Surrogate-model predictions

With ML-predicted HSE06, we obtain for a phosphorus–zirconium defect pair (P_Hf–Zr_Hf) in monoclinic HfO2 [P21/c, no. 14] (remark: shallow levels aren't counted) a (-/+) defect level above the top of the valence band of 4.04 eV.

With estimated HSE06, we obtain for a carbon–cadmium defect pair (C_O–Cd_Si) in quartz (SiO2) [P3221, no. 154] an E_bind (C_O[2+] + Cd_Si[0] ⇌ (C_O-Cd_Si)[2+], positive = bound) of 7.55 eV.

With ML-estimated HSE06, we obtain for a tungsten–hydrogen defect pair (W_Si–H_i) in 4H-SiC (remark: shallow levels aren't counted) a (-/0) defect level above the top of the valence band of 2.54 eV.

Calculations on a beryllium–phosphorus defect pair (Be_Al–P_O) in θ-Al2O3 [C2/m, no. 12] with ML-predicted HSE06 (remark: shallow levels aren't counted) yield a (2+/4+) defect level above the top of the valence band of 1.18 eV.